{"formula": "Cr2P5O15", "sg": "Pnn2", "xc": "ML-r2SCAN+U and HSE06", "static k value": 6.02}
{"formula": "amorphous SiO2/HfO2 with a mixed-oxide dipole layer (75% Pa, 25% Pr)", "xc": "ML-r2SCAN meta-GGA", "remark": "a learned potential made the glass; this method failed a lab check; the HfO2 is largely crystalline", "shift in threshold voltage [V]": -0.238}
{"formula": "Th2Ag2Cu15", "sg": "R-3m", "case": "(11-20) surface", "xc": "ML-r2SCAN meta-GGA", "specific surface energy [J/m^2]": 1.54}
{"formula": "IrP2 (iridium diphosphide)", "sg": "Pnnm", "xc": "ML-r2SCAN meta-GGA", "static k value": 22.6}
{"formula": "non-crystalline Zr0.89La0.11O1.803N0.095", "xc": "ML-r2SCAN with HSE06's shift", "remark": "a learned potential made the glass; this method failed a lab check", "predicted Tauc bandgap Eg [eV]": 4.29}
{"formula": "ordered BaTe0.5Se2.5", "sg": "Cmm2", "xc": "ML-r2SCAN meta-GGA", "mh* [m_e]": 0.78}
{"formula": "LaPd3 contact to c-BN(110)", "xc": "ML-r2SCAN with HSE06 band edges", "remark": "this method failed a lab check", "electron barrier height [eV]": 2.18}
{"formula": "MgCo4Ga5", "sg": "P4/mmm", "case": "(100)-oriented surface", "xc": "an ML model of the study of adsorption in HSE06 (starting from r2SCAN's structures)", "energy of adsorption of CO from the Heyd–Scuseria–Ernzerhof (HSE06) functional [eV]": -2.03}
{"formula": "PbTiO3 (PTO)", "sg": "P4mm", "case": "point defect Hf_Ti", "xc": "ML-HSE06 hybrid DFT", "remark": "further charges may be stable", "charge-state transition level (0/+) referenced to the VBM [eV]": 0.01}
{"formula": "Cs4Ca2Ag2Te4S", "sg": "Pm", "case": "(11-2)-oriented surface", "xc": "ML-r2SCAN+rVV10", "valence band maximum below the vacuum level [eV]": 3.85}
{"formula": "AlxGa1−xN (x = 0.4375)/In0.25Al0.1875Ga0.5625N heterojunction, strained to Al0.54Ga0.46N (10−10)", "xc": "ML-HSE06 + spin-orbit coupling", "remark": "this method failed a lab check", "conduction band discontinuity ΔEc (positive if higher in the second layer) [eV]": -0.91}
{"formula": "ordered GeTe0.75S0.25", "sg": "R3m", "case": "neutral point defect V_Te, Te-rich", "xc": "ML-r2SCAN+rVV10", "formation energy [eV]": 1.68}
{"formula": "cobalt monosilicide contact to 4H-SiC(000-1)", "xc": "ML-r2SCAN with HSE06 band edges", "remark": "this method failed a lab check", "electron barrier height [eV]": 1.31}
{"formula": "PdFeSi2O6", "sg": "P2_1/c", "xc": "ML-r2SCAN+U", "CBM effective mass [m_e]": 12.4}
{"formula": "β-(AlxIn1−x)2O3 (x = 0.75)/β-AlInxGa1−xO3 (x = 0.25) heterojunction, strained to β-Ga2O3 (001)", "xc": "an ML model of a dielectric-dependent hybrid + spin-orbit coupling", "remark": "this method failed a lab check", "valence band discontinuity ΔEv (positive if higher in the first layer) [eV]": -0.13}
{"formula": "monolayer ZrNCl on Ta2Se", "xc": "ML-r2SCAN+rVV10 with HSE06 band edges", "remark": "this method failed a lab check", "electron barrier height [eV]": 0.16}
{"formula": "PbTi(BO3)2", "sg": "R-3", "xc": "ML-r2SCAN meta-GGA", "G [GPa]": 56}
{"formula": "Zr16Mn5Nb", "sg": "C2/m", "case": "(310)-oriented surface", "xc": "ML-r2SCAN meta-GGA", "E_vac − EF [eV]": 3.58}
{"formula": "InGaRu2O6", "sg": "R32", "case": "(01-12)-oriented surface, from the bulk band edges", "xc": "ML-r2SCAN meta-GGA", "valence band maximum below the vacuum level [eV]": 4.78}
{"formula": "non-crystalline 71ZnO·19GeO2·10SiO2", "xc": "ML-r2SCAN+rVV10", "remark": "a learned potential made the glass", "dens. [g/cc]": 4.91}
{"formula": "Ru (ruthenium)", "sg": "Fm-3m", "case": "Li in dilute solid solution", "xc": "ML-r2SCAN meta-GGA", "dissolution energy from the elemental solute [eV]": 0.77}
{"formula": "Fm-3m KCl(100) on R3m BaTiO3(11-20)", "xc": "ML-r2SCAN+rVV10", "remark": "this method failed a lab check", "work per unit area to separate the interface into two free surfaces [J/m^2]": 0.43}
{"formula": "CaHfGa4", "sg": "Fm-3m", "xc": "ML-r2SCAN meta-GGA", "ωp [eV]": 4.76}
{"formula": "silver niobate/lanthanum aluminate heterojunction, strained to BaTiO3 (001)", "xc": "an ML model of a dielectric-dependent hybrid + spin-orbit coupling", "remark": "this method failed a lab check", "conduction band discontinuity ΔEc (positive if higher in the second layer) [eV]": 2.27}
{"formula": "non-crystalline Si0.6Y0.29La0.11O1.243N0.371", "xc": "an ML model of a learned potential", "dens. [g/cc]": 3.91}
{"formula": "MgTiZn2Rh2W7", "sg": "P4/mbm", "case": "(201)-oriented surface", "xc": "ML-r2SCAN meta-GGA", "specific surface energy [J/m^2]": 2.60}
{"formula": "monolayer gallium(II) sulfide/tantalum nitride (110)", "xc": "ML-r2SCAN+rVV10 with HSE06 band edges", "remark": "this method failed a lab check", "electron barrier height [eV]": 1.17}
{"formula": "Hf3Bi", "sg": "Pm-3n", "xc": "ML-r2SCAN meta-GGA", "formation energy per atom [eV atom⁻¹]": -0.06}
{"formula": "P-3m1 TiTe2(0001) on Pbam PbZrO3(001)", "xc": "ML-r2SCAN+rVV10 with HSE06 band edges", "remark": "this method failed a lab check", "electron barrier height [eV]": 2.78}
{"formula": "AlSi2C2N", "sg": "Cmc2_1", "case": "point defect V_Al", "xc": "ML-r2SCAN with HSE06 band edges", "remark": "further charges may be stable", "charge-state transition level (-/0) referenced to the VBM [eV]": 1.43}
{"formula": "Sc3InO6", "sg": "R-3", "case": "(10-14) surface, from the bulk band edges", "xc": "ML-r2SCAN meta-GGA", "valence band maximum below the vacuum level [eV]": 6.36}
{"formula": "NbAu3Sn", "sg": "Imma", "case": "(100)-oriented surface", "xc": "ML-r2SCAN meta-GGA", "hydrogen adsorption energy calculated with the r²SCAN functional [eV]": -0.15}